Rough figures, taken from calculations and perturbed at random

At the approximate HSE06 level, a complex of Si on the Hf sublattice and the La_Hf substitutional defect at nearest-neighbour separation in zircon-type HfSiO4 (remark: the host may rearrange around La_Hf–Si_Hf(+1)) shows a charge transition level (+2/+1) below the conduction band minimum of 7.38 eV. At the approximate HSE06 level, one Hf atom in place of a host La atom as a nearest neighbour of F substituting for O in hexagonal La2O3 shows a charge transition level (+1/-1) below the conduction band minimum of 0.92 eV. According to approximate HSE06, O on C's site in 4H-SiC has a +2/+1 transition level relative to the CBM (downward) of 1.13 eV. At the approximate HSE06 level, substitutional Ge on the Al site as a nearest neighbour of substitutional Ca on the Al site in alpha-Al2O3 (remark: some electrons of Ca_Al–Ge_Al(-3) may be the host's own) shows a charge transition level (-2/-3) below the conduction band minimum of -0.09 eV. At the approximate HSE06 level, N on O's site next to Y on Hf's site in monoclinic HfO2 (space group P21/c) (remark: the host may rearrange around N_O–Y_Hf(+1)) shows a +1/-2 transition level relative to the CBM (downward) of 3.61 eV. At the approximate HSE06 level, a B_Ga substitution next to a Ga atom occupying an As site in zinc-blende GaAs (remark: B_Ga–Ga_As can rearrange into a lower defect) shows a E_C − ε(+1/0) of 1.62 eV. According to approximate HSE06, substitutional Mg on the Si site immediately neighbouring O substituting for N in β-Si3N4 (space group P63/m) has a 0/-1 level below the conduction band minimum of 5.08 eV. At the approximate HSE06 level, a complex of a vacancy on the As sublattice and a single Si atom replacing Al at nearest-neighbour separation in zinc-blende AlAs (remark: Si_Al–v_As can rearrange into a lower defect) shows a transition level below conduction band (+2/0) of 1.02 eV.